interface of In0.4375Ga0.5625As with In0.6875Al0.3125As0.5Sb0.5, pseudomorphic on InP(001) | ML-HSE06+SOC (remark: this method failed a lab check) | electron barrier from the first layer into the second: 0.53 eV
PbMg2O3 (Cmc21), temperature: 300 | ML-r2SCAN meta-GGA | mean lattice thermal conductivity with one isotope of each element at 300 K by the Boltzmann equation in r2SCAN: 5.3 W/(m K)
trigonal Tm2O2S(0001)/trigonal HfSe2(0001) heterojunction | ML-r2SCAN+rVV10 with HSE06 band edges (remark: 4f levels left out) | valence offset (film less substrate): 0.02 eV
AgBiO2 (C2/c) | ML-r2SCAN meta-GGA | bulk modulus: 36.4 GPa
monoclinic YAl3O6 (C2/c), Al and Y on each other's sites, charge: 0 | ML-r2SCAN meta-GGA | energy to exchange two nearby atoms: 2.70 eV
melt-quenched amorphous 65TeO2–25Bi2O3–10TiO2 (mol%) | ML-r2SCAN meta-GGA (remark: a learned potential made the glass) | static dielectric constant: 25.5
NiTe (2L) | ML-r2SCAN+rVV10 (remark: this method failed a lab check) | work of separation: 0.607 J/m²
Y3Cu (Pnma), (101) surface | ML-r2SCAN meta-GGA | work function: 3.15 eV
orthorhombic As2SO6(010) surface (P21212) | ML-r2SCAN meta-GGA | ionization energy: 7.94 eV
rhombohedral Sr3TeO6 (R-3), neutral V_O, O-rich | ML-r2SCAN meta-GGA | formation energy: 3.87 eV
Ca7(SeO2)3F8 (R-3m), (0001) surface | ML-r2SCAN meta-GGA | surface energy: 0.32 J/m2
tetragonal ordered Zr2Ta0.5Nb0.5Ge (P4/mmm) | ML-r2SCAN meta-GGA | bulk modulus: 135 GPa
tetragonal CdIn2Te4 (I-4) | ML-r2SCAN+rVV10 | static dielectric constant: 11.5
ZnHg3S4 (P-43m), (100) surface, from the bulk band edges | ML-r2SCAN+rVV10 | ionization energy: 5.63 eV
orthorhombic La2O3(201) surface (Pnma) | ML-r2SCAN+rVV10 | ionization energy: 5.06 eV
BaZrO3/SrZr0.75Hf0.25O3 on BaTiO3(001) | an ML model of a dielectric-dependent hybrid+SOC (remark: this method failed a lab check) | electron barrier from the first layer into the second: 0.66 eV
monolayer WS2 on TiSe2 | ML-r2SCAN+rVV10 | unrelaxed work of separation: 0.28 J/m²
WGe2 contact to AlGaN2(10-10) | ML-r2SCAN meta-GGA | interface energy: 2.04 J/m²
tetragonal LaSnSb5O7F6 (I-42d) | ML-HSE06 hybrid DFT | predicted band gap: 4.00 eV
orthorhombic AgAlP2S6 (Fdd2), H_i, optimal growth conditions for forming the defect | ML-r2SCAN with HSE06 band edges (remark: further charges may be stable) | formation energy with Fermi level in mid gap: 1.59 eV
orthorhombic AgYCl4 (Pbcn), temp. 300 K | ML-r2SCAN+rVV10 | isotopically pure lattice thermal conductivity: 0.54 W/(m K)
rhombohedral Ta2Nb5 (R-3m), Nb_i migration, path: the easiest | ML-r2SCAN on a learned potential's paths | migration barrier: 0.14 eV
In2S5 (2L) | ML-r2SCAN+rVV10 (remark: this method failed a lab check) | work of separation: 0.380 J/m²
GaTi4O4S4 (F-43m) | ML-r2SCAN meta-GGA | predicted band gap: 0.00 eV
hexagonal LaHCl2(0001) surface (P63/mmc) | ML-r2SCAN+rVV10 | ionization energy: 7.83 eV
rhombohedral NaBiS2(0001) surface (R-3m) | ML-RPBE | adsorption energy of H by RPBE: 1.20 eV
tetragonal Ce2WC2 (P42/mnm), migration of the carbon vacancy, path: the easiest | ML-r2SCAN on a learned potential's paths | migration barrier: 2.66 eV
melt-quenched amorphous Ca0.51Si0.49O1.257N0.155 | ML-r2SCAN+rVV10 (remark: a learned potential made the glass) | Young's modulus: 81 GPa
monolayer GaS on PtTe | ML-r2SCAN+rVV10 | unrelaxed work of separation: 0.26 J/m²
orthorhombic Ti4BO(100) surface (Cmcm) | ML-r2SCAN meta-GGA | work function: 3.62 eV
interface of InAs0.75P0.25 with In0.625Al0.375As0.75Sb0.25, pseudomorphic on AlSb(001) | ML-HSE06+SOC (remark: this method failed a lab check) | hole barrier from the first layer into the second: -0.12 eV
ScHf6N8 (Cmmm) | ML-r2SCAN meta-GGA | formation energy: -1.97 eV/atom